# ML estimates for possibly hypothetical materials (not calculations)

| Crystal | Symmetry | System | Functional | Ionization energy [eV] |
|---|---|---|---|---|
| orthorhombic LiZnAcO4·H2O | Pna21, orthorhombic | (110) surface | ML-r²SCAN+rVV10 | 4.79 |
| monoclinic CsRbSnS3 | C2/m, monoclinic | (201) surface | ML-r²SCAN+rVV10 | 4.79 |
| tetragonal Li2PaNpN4 | I-4m2, tetragonal | (112) surface | ML-r²SCAN | 3.12 |
| hexagonal K3SrGe2BiSb2 | P63/mmc, hexagonal | (10-13) surface | ML-r²SCAN+rVV10 | 3.02 |
| triclinic Ca2MgAl2Si3O12 | P-1, triclinic | (011) surface | ML-r²SCAN | 6.73 |
| monoclinic BiScO3 (bismuth scandium oxide) | C2/c, monoclinic | (010) surface | ML-r²SCAN+rVV10 | 5.42 |
| Ba2La2O5 | Cmce | (110) surface | ML-r²SCAN | 3.93 |
| triclinic CuSiF6 (cupric hexafluorosilicate) | P-1, triclinic | (010) surface | ML-r²SCAN+rVV10 | 8.72 |
| monoclinic Sr2Mg(AlO3)2 | C2/m, monoclinic | (001) surface | ML-r²SCAN | 3.96 |
| SrCdPF | R-3m | (0001) surface | ML-r²SCAN | 3.53 |
| Hf2Cd6Ge4As3P9 | P-1 | (010) surface | ML-r²SCAN | 5.13 |
| monoclinic K2Mg2O3 | P21/c, monoclinic | (10-2) surface | ML-r²SCAN | 2.93 |
| Sr4TeSe3 | C2/m | (31-1) surface | ML-r²SCAN+rVV10 | 4.64 |
| hexagonal NaBeN | P63/mmc, hexagonal | (10-11) surface | ML-r²SCAN+rVV10 | 2.35 |
| orthorhombic ThNbN3 | Cmcm, orthorhombic | (113) surface | ML-r²SCAN+rVV10 | 4.27 |
| monoclinic Mg3Ga2Se6 | C2/m, monoclinic | (20-1) surface | ML-r²SCAN | 5.66 |